Compound & Space group & Theory & Hole mass parallel to the c-axis [mₑ] \\
\hline
Bi$_{2}$O$_{2}$(SeO$_{3}$) & Aem2 & ML-r2SCAN+rVV10 & 2.5 \\
K$_{3}$Sc(NbO$_{4}$)$_{2}$ & P$\bar{3}$m1 & ML-r2SCAN & 4 \\
CsKCeBr$_{6}$ & P$\bar{3}$1c & ML-r2SCAN+rVV10 & 17 \\
Ni$_{2}$Ge$_{7}$O$_{16}$ & P$\bar{4}$b2 & ML-r2SCAN & 12 \\
Ba$_{4}$TeS$_{3}$ & Cmmm & ML-r2SCAN+rVV10 & 0.8 \\
La$_{3}$BiO$_{6}$ & Cmc2$_{1}$ & ML-r2SCAN & 2.6 \\
MgNbF$_{6}$ & R$\bar{3}$ & ML-r2SCAN & 16 \\
In$_{3}$K$_{2}$RbSb$_{2}$ & R-3m & ML-r2SCAN+rVV10 & 0.27 \\
Mg(AsF$_{3}$)(AsF$_{6}$)$_{2}$ & P2$_{1}$2$_{1}$2$_{1}$ & ML-r2SCAN & 20 \\
ErLaTeO$_{6}$ & P$\bar{3}$1c & ML-r2SCAN+U & 4 \\
Na5Li5Mg10I12Br18 & R3 & ML-r2SCAN+rVV10 & 6 \\
AlCrIn2Mo6O15 & P-1 & ML-r2SCAN+U & 6 \\
InAlGeSe & R$\bar{3}$m & ML-r2SCAN & 4 \\
FrTlF4 & Pbcm & ML-r2SCAN & 6 \\
LiTcO$_{4}$ (lithium pertechnetate) & I4$_{1}$/a & ML-r2SCAN & 8 \\
GeBi$_{2}$S$_{4}$ & Pbam & ML-r2SCAN+rVV10 & 0.6 \\
Cd2GeO4 & I4/mmm & ML-r2SCAN & 2.0 \\
K$_{3}$Sc$_{4}$AgTe$_{8}$ & Cc & ML-r2SCAN+rVV10 & 1.1 \\
Cs$_{3}$AsSe$_{4}$ & Pnma & ML-r2SCAN+rVV10 & 8 \\
Mn$_{3}$OBr$_{5}$ & Cmc2$_{1}$ & ML-r2SCAN+U & 4 \\
Sr(VO)$_{2}$(AuO$_{4}$)$_{2}$ & Fdd2 & ML-r2SCAN+U & 7 \\
CaTa$_{2}$N$_{4}$ & Cmmm & ML-r2SCAN & 0.5 \\
SrSeO3 & Pnma & ML-r2SCAN & 2.7 \\
LaAuSnTe$_{3}$ & Cmcm & ML-r2SCAN+rVV10 & 0.7 \\